| Formula | Space group | Method | F_vib(600 K) [meV atom⁻¹] |
|---|---|---|---|
| AgSb2O4Cl | P4/mmm | ML-r2SCAN meta-GGA | -104 |
| Sr3MnO5 | I4/mcm | ML-r2SCAN+U | -91 |